Machine-learning estimates for materials that may not exist (not simulated directly)

ML-DFT (r2SCAN) run on ZrSi/AlGaN2(0001) finished: interface energy = 0.87 J/m^2
ML-DFT (r2SCAN) run on Cr3Ge on InGaP2(110) finished: interface energy = 1.55 J/m^2
ML-DFT (r2SCAN) run on NbB on GaSb(001) finished: interface energy = 1.62 J/m^2
ML-DFT (r2SCAN) run on VSi2/3C-SiC(001) finished: interface energy = 2.66 J/m^2
ML-DFT (r2SCAN) run on Dy/3C-SiC(110) finished: interface energy = 0.79 J/m^2
ML-DFT (r2SCAN) run on Rh3Te2 on GaAs(110) finished: interface energy = 0.39 J/m^2
ML-DFT (r2SCAN) run on Li/AlN(0001) finished: interface energy = 1.26 J/m^2
ML-DFT (r2SCAN) run on Eu/diamond(111) finished: interface energy = 2.70 J/m^2